* Hf₇Ge₁₄B₃Sb₇Ru₂ (P4/mmm): ML-r²SCAN interband ε2 (0.75 eV) 42
* Ba₆Sr₁₄Zn₂Pd₉Pt (P1): ML-r²SCAN interband ε2 (0.75 eV) 36
* Sr₅Fe₂Si₃Au₈ (P1): ML-r²SCAN interband ε2 (0.75 eV) 35
* Sr9LaSi6 (I4/m): ML-r²SCAN interband ε2 (0.75 eV) 7
* LaAuZnAl₂ (I4̄m2): ML-r²SCAN interband ε2 (0.75 eV) 29
* CaRh4Sn12 (Im-3): ML-r²SCAN interband ε2 (0.75 eV) 59
* Ca₂Sc₃In₄Si (P4̄m2): ML-r²SCAN interband ε2 (0.75 eV) 35
* S₂Ru₃C₄ (I2₁2₁2₁): ML-r²SCAN interband ε2 (0.75 eV) 12